However they are worded, all statements below give machine-learned estimates of the named method's results, not calculations or measurements. Some random noise has been added.

Result for Zr-ended SrZrO3(101) (orthorhombic perovskite structure) covered first with Cr at a dose of 1.0e15 cm^-2 and then with Cr(110) (remark: this method failed a lab check: a work of adhesion's change between two substrates), ML-predicted r2SCAN+rVV10 level, separation energy per unit area (after relaxation, impurity kept on the side that minimizes the energy): about 1.94 J/m2.
Applied to Cl substituting for C paired with a single Nb interstitial at nearest-neighbour distance in 4H-SiC, ML-predicted HSE06 gives the association energy (energy released on pairing, with all species neutral) as 1.8 eV.
The ML-predicted r2SCAN prediction for the interface segregation energy (lowest-energy interface site minus semiconductor bulk site) of interstitial C at the plane of contact between AuSn (relaxed from COD 1510301) and Si(110) (remark: an idealized interface) is about -1.7 eV.
With ML-predicted r2SCAN, the dopant segregation energy (best interface site relative to the semiconductor interior, negative if the interface is preferred) for P on the Ge sublattice at the interface between Ni2Ga3 and Ge(001) (remark: an idealized interface) is about -0.78 eV.
Question: For the first-neighbour pair formed by a substitutional Pd atom and substitutional Pd in Ge (Fd-3m), what is the association energy (energy released on pairing, with all species neutral) in ML-predicted HSE06? Answer: 0.6 eV.
Using ML-predicted HSE06, we find that the binding energy (neutral pair relative to its separate neutral parts, positive if bound) for O at a site normally held by P adjacent to Pt on the Ga sublattice in zinc-blende GaP is 0.6 eV.
With exchange and correlation described by ML-predicted HSE06, the pair dissociation energy (energy needed to split the neutral pair into isolated neutral defects) for an interstitial N atom and one Zr atom in place of a host Sn atom on neighbouring sites in rutile SnO2 is 0.4 eV.
The ML-predicted r2SCAN value of the interfacial work of separation (both surfaces relaxed, impurity retained by the one that binds it more strongly) for Co(0001) on N-ended δ-MoN-type MoN(11-20) with an amount of Cl equivalent to 0.43 ML between them (remark: not checked against measurements) is 0.3 J/m².
This section concerns a vacancy with two Si and one Se on neighbouring lattice sites in Ge (Fd-3m) (remark: all defects neutral), whose overall binding energy in ML-predicted HSE06 is 2.68 eV.
For the nearest-neighbour configuration of an extra H atom between lattice sites and a single Fe atom replacing Be in BeO, the pair binding energy (energy of the isolated neutral defects minus that of the neutral pair) at the ML-predicted HSE06 level of theory is 1.0 eV.
Density functional theory with ML-predicted HSE06 puts the neutral-pair binding energy (positive when the pair is more stable than its separate neutral parts) for cubic BN containing As on the N sublattice and Cl substituting for N as nearest neighbours at 1.1 eV.
As for hafnon, HfSiO4 containing the Bi-on-O substitution and a single Nb interstitial as nearest neighbours, the neutral complex binding energy with ML-predicted HSE06 comes out at 4.8 eV.
For reference, the ML-predicted r2SCAN dopant segregation energy for the Be-on-Si substitution at an interface site in the HfC/SiGe(001) stack (remark: an idealized interface) is -1.2 eV.
If you need the solute segregation energy (energy with the dopant at its preferred interface site less that with it in the semiconductor) for Ge on the Si sublattice placed at the Y-on-Si(110) interface (remark: an idealized interface), ML-predicted r2SCAN gives -0.2 eV.
Our ML-predicted r2SCAN estimate of the segregation energy (best interface site versus semiconductor bulk, negative values favour pile-up) for substitutional C on the Ge site at the buried interface of Bi (arsenic type)-covered Ge(001) (remark: an idealized interface) is -0.14 eV.
The ML-predicted r2SCAN value of the segregation energy (energy change on moving the dopant from inside the semiconductor to its most stable interface site) for the F interstitial at the junction of Ni2Ge and Ge(110) (remark: an idealized interface) is about -1.1 eV.
